Machine-learning estimates, not calculations

- film of FeSn(20-21) on TaB<sub>2</sub>(10-11): ML-estimated r2SCAN+rVV10 work of separation 2.39 J/m^2
- Fm-3m Pt(111) on P63/mmc TaS2(0001): ML-estimated r2SCAN+rVV10 work of separation 1.55 J/m^2
- film of SrTl(100) on CdZnTe<sub>2</sub>(001) [zincblende (100)]: ML-estimated r2SCAN+rVV10 (remark: this method failed a lab check: work of separation) work of separation 1.31 J/m^2
- film of TiIr<sub>3</sub>(111) on Ni<sub>3</sub>S<sub>2</sub>(10-11): ML-estimated r2SCAN+rVV10 work of separation 2.85 J/m^2
- Rh(111) on TaN(110) (rock salt structure): ML-estimated r2SCAN+rVV10 (remark: this method has passed no lab check, and failed one on pairs that react) work of separation 4.53 J/m^2
- Pm-3n Nb3Sn(100) on P63/mmc Pt2Si3(10-10): ML-estimated r2SCAN+rVV10 work of separation 3.54 J/m^2
- Fm-3m Pd(100) on Pa-3 MgSe2(100): ML-estimated r2SCAN+rVV10 (remark: this method failed a lab check: work of separation) work of separation 1.97 J/m^2
- film of MoC(11-20) on SrTl(110): ML-estimated r2SCAN+rVV10 work of separation 2.06 J/m^2
- film of TiC(100) on CaSc<sub>2</sub>O<sub>4</sub>(001): ML-estimated r2SCAN+rVV10 (remark: this method failed a lab check: work of separation) work of separation 1.56 J/m^2
- film of Hf<sub>2</sub>S(10-10) on MgF<sub>2</sub>(110): ML-estimated r2SCAN+rVV10 (remark: this method failed a lab check: work of separation) work of separation 0.48 J/m^2
- film of CoSn(20-21) on CoSi<sub>2</sub>(110): ML-estimated r2SCAN+rVV10 work of separation 2.76 J/m^2
- Ru(0001) bonded to Ti-terminated Ti<sub>2</sub>GaC(0001): ML-estimated r2SCAN+rVV10 (remark: this method has passed no lab check, and failed one on pairs that react) work of separation 5.63 J/m^2
- Fm-3m ScSb(100) on Fm-3m CoSi2(110): ML-estimated r2SCAN+rVV10 work of separation 1.81 J/m^2
- film of LaS(100) on cubic La(100): ML-estimated r2SCAN+rVV10 work of separation 1.23 J/m^2
- film of Ir(110) on ε-GaSe(0001): ML-estimated r2SCAN+rVV10 (remark: this method failed a lab check: work of separation) work of separation 1.26 J/m^2
- film of tetragonal MoO<sub>2</sub>(101) on Ti<sub>3</sub>Al(0001): ML-estimated r2SCAN+rVV10 work of separation 4.39 J/m^2